Estimates, from a fitted model

Columns: ML-estimated formation enthalpy [eV/atom]; ML-estimated bulk modulus [GPa]; ML-estimated Debye temperature θ_D [K]; ML-estimated highest phonon frequency ω_max [cm⁻¹]; ML-estimated CTE [10⁻⁶ K⁻¹]
CrP2O6 | -2.42 53 515 1265 9
Fm-3m K2GeI6 | -0.89 12.7 114 206 39
Ru0.94Pd0.06S1.9 | -0.67 185 524 457 7.3
Rb2Si4O9 | -2.99 85 540 1131 11
Mo1.4Pt0.6 | -0.17 298 364 283 7.0
Rb3HoCl6 | -2.43 16.3 165 266 31
K3AlN2 | -0.50 43.2 324 685 23
H2Cl | -0.34 4.58 171 2839 41
K2ZrSb4F18 | -2.81 19.6 215 614 27
Li6Ba3Tl2Se10Bi2 | -1.22 32.3 191 316 20
Ti2As | -0.90 138 395 352 11
Ca2LaTa4ClO13 | -3.26 118 401 924 9
SrSO3 | -2.45 57 355 1037 19
Cs2ZrAsCl9 | -1.78 11.6 152 371 33
K2Dy3Tl2Cl3O5 | -2.66 51 230 494 17
Al3Pd | -0.52 117 435 373 15
FeI3 | -0.30 12.8 120 214 28
Li2Ge6O13 | -2.04 100 498 974 6.8
Ce3Si | -0.49 37.7 185 223 12
CP | 0.12 109 757 1037 10
Cmcm BrF | -0.57 9.9 147 486 46
In3NbO7 | -2.20 164 437 842 9
RbSr2ZnI4Br3 | -1.80 15.0 127 209 31
O4Te3S4 | -0.63 22.4 204 746 19